Estimates for ideal, clean interfaces

P4/mbm Hf3Si2(100) on Pnnm Ti2Se(100); surrogate r2SCAN+rVV10; work of separation 3.1 J/m^2
tetragonal Ni2B(101) on orthorhombic ScAlN2(010) [wurtzite (10-10)]; surrogate r2SCAN+rVV10 (remark: this method failed a lab check: work of separation); work of separation 2.7 J/m^2
hexagonal NbB2(11-20) on orthorhombic FeSe2(010); surrogate r2SCAN+rVV10 (remark: this method failed a lab check: work of separation); work of separation 1.2 J/m^2
β-WP2(021) on cubic Laves phase PrPt2(100); surrogate r2SCAN+rVV10; work of separation 3.2 J/m^2
hexagonal Ti(0001) on monoclinic Sr2B2O5(001); surrogate r2SCAN+rVV10 (remark: this method failed a lab check: work of separation); work of separation 1.4 J/m^2
P4/mmm CoPt(001) on F-43m CdS(100); surrogate r2SCAN+rVV10 (remark: this method failed a lab check: work of separation); work of separation 2.4 J/m^2
trigonal BaMg2Bi2(0001) on cubic InP(111)A; surrogate r2SCAN+rVV10; work of separation 1 J/m^2
tetragonal CdZnTe2(001) [zincblende (100)] on cubic BaS(100); surrogate r2SCAN+rVV10; work of separation 0.7 J/m^2
cubic MgAg(111) on cubic LaRh2(111); surrogate r2SCAN+rVV10; work of separation 2.4 J/m^2
rock-salt KH(100) on cubic InP(100); surrogate r2SCAN+rVV10; work of separation 1 J/m^2
cubic LaRu2(111) on cubic GaN(111)A; surrogate r2SCAN+rVV10 (remark: this method failed a lab check: work of separation); work of separation 3.2 J/m^2
fcc Ni(110) on tetragonal AgYTe2(100); surrogate r2SCAN+rVV10 (remark: this method failed a lab check: work of separation); work of separation 2 J/m^2
tetragonal ZrH2(101) on tetragonal Ti5Te4(110); surrogate r2SCAN+rVV10; work of separation 1.1 J/m^2
F-43m BN(110) on Pnma GeS(100); surrogate r2SCAN+rVV10; work of separation 0.4 J/m^2
kesterite Cu2ZnSnS4(001) on tetragonal Sr3Ti2O7(001); surrogate r2SCAN+rVV10; work of separation 1.1 J/m^2
cubic Mo3Si(100) on cubic antiperovskite Ca3PN(100); surrogate r2SCAN+rVV10 (remark: this method failed a lab check: work of separation); work of separation 2.6 J/m^2